Estimates for ideal, clean interfaces

At the ML-estimated r²SCAN+rVV10 level, the orthorhombic Ru2Si(100)/hexagonal TaSi2(0001) interface shows a work of separation of 5.34 J m⁻².